This document contains no calculations or measurements, only machine-learned estimates of what each named method would give. Some random noise has been added.

For the pair binding energy for the Zn_Si substitutional defect with the Bi_Si substitutional defect as its nearest neighbour in SiGe, ordered as zinc blende (the real alloy is random) (remark: all defects neutral), the ML-HSE06 value is 1.23 eV.
For the neutral-state binding energy for Cr on the Si sublattice with the Ge vacancy as its nearest neighbour in SiGe, the ML-HSE06 value is about 1.9 eV.
The ML-HSE06 result for the neutral-pair binding energy of a single W interstitial and substitutional In side by side in germanium is 1.4 eV.
Density functional theory with ML-HSE06 puts the binding energy of the added interstitial for the complex formed when interstitial Au joins a dopant-vacancy complex of composition Bi3V in silicon (remark: all defects neutral) at 2.4 eV.
The entry for the Na_i defect trapped by a vacancy whose nearest neighbours include two Zn in germanium (remark: all defects neutral) records the ML-HSE06 binding energy of the added interstitial as about 2.3 eV.
When a complex of substitutional N on the Si site and vanadium at a site normally held by Ge at nearest-neighbour separation in SiGe is treated with ML-HSE06, the pairing energy (isolated neutral defects minus neutral pair, positive if bound) is 2.20 eV.
The ML-HSE06 functional places the defect-pair binding energy (all species neutral, positive for attraction) for a defect pair in SiGe (F-43m) with C at a site normally held by Si next to P occupying one Si site at about 0.4 eV.
For a pair of adjacent defects in SiGe, ordered as zinc blende (the real alloy is random) comprising the B_Si substitutional defect and one Pd atom in an interstitial position (remark: all defects neutral), the defect-pair binding energy expected from ML-HSE06 is 1.2 eV.
System: the nearest-neighbour configuration of interstitial Co and interstitial Al in germanium; functional: ML-HSE06; complex binding energy (sum of the two neutral formation energies minus that of the neutral pair): 1.4 eV.
This section concerns C at a site normally held by Si and the Zn-on-Si substitution side by side in SiGe, ordered as zinc blende (the real alloy is random), whose defect binding energy (pair and separate parts all uncharged, positive means bound) in ML-HSE06 is 0.4 eV.
The table lists the ML-HSE06 complex binding energy (sum of the two neutral formation energies minus that of the neutral pair) for the C_Si substitutional defect in the first coordination shell of Be occupying one Ge site in SiGe as 0.2 eV.
For reference, the ML-HSE06 interstitial trapping energy (energy before capture minus energy after, neutral charge states throughout) for an extra F atom between lattice sites held at a vacancy with one Se on neighbouring lattice sites in Ge (Fd-3m) is about 2.1 eV.
ML-HSE06 neutral binding energy (referenced to the two isolated neutral defects, positive if pairing is favoured) for silicon containing interstitial O and an extra Ag atom between lattice sites as nearest neighbours: 0.67 eV.
If ML-HSE06 is used for the vacancy-dopant cluster SiMg3V in germanium (remark: all defects neutral), the resulting overall binding energy is 3.4 eV.
Entry for SiGe, ordered as zinc blende (the real alloy is random) with Pd at an interstitial site sitting right next to one W atom in place of a host Si atom: ML-HSE06 pairing energy (isolated neutral defects minus neutral pair, positive if bound) = 2.5 eV.
ML-HSE06 predicts the sequential binding energy (energy with which the preformed neutral cluster holds one further neutral interstitial) for an extra O atom between lattice sites held at the Mg4V cluster in Ge to be about 5.4 eV.
Question: For Ru occupying one Ge site and an interstitial Mn atom side by side in Ge (Fd-3m), what is the complex binding energy (sum of the two neutral formation energies minus that of the neutral pair) in ML-HSE06? Answer: about 1.9 eV.
ML-HSE06 | the complex formed when an interstitial Li atom joins the dopant-decorated vacancy GaV in silicon | interstitial binding energy (relative to the existing neutral cluster and a distant neutral interstitial, positive if bound) | about 1.5 eV
